Estimates, from a fitted model

# ML-estimated bulk modulus [GPa]; ML-estimated formation enthalpy [eV atom⁻¹]
CeEr₂Ge₂, 71, -0.90
In2Ir2O7, 220, -1.33
Zr3Pb2, 100, -0.51
Ni₂Sn (space group Pa-3), 150, -0.23
As₃Si₄, 54, -0.11
CCl₂, 8, -0.19
ClCu₇EuO₁₈V₄, 90, -1.79
Ni4Pt, 200, -0.08
C₄Ga₄Si, 150, 0.07
AgSe₂, 56, -0.08
HO₂Rh, 180, -1.01
CMgTi₂, 110, -0.54
Te12Pt, 33, -0.05
PbRuS₃, 76, -0.47
Eu₀.₇₂Ba₀.₂₈O, 100, -3.11
EuH₆Mg₂, 42, -0.43
InSe₃Si, 37, -0.59
GePtO3, 90, -1.25
Sc₀.₀₃₁₈Al₁.₁₆₈Ti₀.₇₆₂₂W₀.₀₃₈, 110, -0.41
GeIr0.25Pd0.75, 150, -0.45
Cs₄Mn₁.₈₈Co₀.₁₂PdF₁₂, 24, -2.76
CrIrNi, 240, -0.09
C0.98Hf0.3Ti0.7, 240, -0.99
Cr₄P₁₂Y, 130, -0.52
Fe₂KP₂, 49, -0.56
C₂Ge₁₃, 90, 0.11
BaO₄Y₂ (space group Pnma), 120, -3.68
Ir₀.₆₅Ru₀.₃₅, 340, -0.02
Ho₂O₇Zr₂, 170, -3.84
ReRuCoGe, 260, -0.14
AlTa, 180, -0.29
Cs4Ge3Se2O14, 30, -1.69